Neural-network predictions:

Within ML-r2SCAN+rVV10, Mg<sub>2</sub>AgInTe<sub>5</sub> (space group Cmc2<sub>1</sub>) is found to have a predicted band gap of 0.47 eV.
Within ML-r2SCAN+rVV10, Sb<sub>2</sub>Se (space group C2/m) is found to have a predicted band gap of 0.00 eV.